Surrogate-model predictions

the interface between Ti(0001) and Ta-ended Ta₂AlC(0001) was studied in ML-r²SCAN+rVV10 (remark: this method has passed no lab check, and failed one on pairs that react), where its interfacial work of separation equals 5.05 J/m².
I4/mcm Cr5B3(001) on Fm-3m ScS(100) was studied in ML-r²SCAN+rVV10, where its interfacial work of separation equals 3.1 J/m².